Estimated by a model fitted to DFT

{"compound": "fcc Ag", "system": "Ag-site Ga with an adjacent Ag vacancy", "method": "ML-predicted r2SCAN", "migration barrier [eV]": 0.55}
{"compound": "rhombohedral YOF", "system": "mobile interstitial Te with charge 0", "method": "estimated r2SCAN", "migration barrier [eV]": 1.29}
{"compound": "BAs", "space_group": "F-43m", "system": "interstitial Ge carrying total charge +2, zinc-blende", "method": "ML-predicted HSE06", "diffusion barrier [eV]": 2.07}
{"compound": "ZnO", "space_group": "P63mc", "system": "Se on the O site paired with a O vacancy [0], wurtzite", "method": "surrogate r2SCAN", "activation energy for migration [eV]": 2.81}
{"compound": "germanium", "system": "Ge-site Sb with an adjacent Ge vacancy with charge -1", "method": "surrogate r2SCAN", "migration energy [eV]": 1.05}
{"compound": "AlAs", "space_group": "F-43m", "system": "vacancy-mediated I diffusion, zinc-blende, on As's site, paired with a vacancy of As, charge +1", "method": "ML-estimated r2SCAN", "diffusion barrier [eV]": 2.77}
{"compound": "CdTe", "space_group": "F-43m", "system": "mobile interstitial S, q = -2, zinc-blende", "method": "estimated r2SCAN", "migration barrier [eV]": 1.07}
{"compound": "SnO", "space_group": "P4/nmm", "system": "Si migration by the interstitial mechanism, tetragonal, charge +2", "method": "ML-HSE06", "kinetic barrier to long-range diffusion [eV]": 1.08}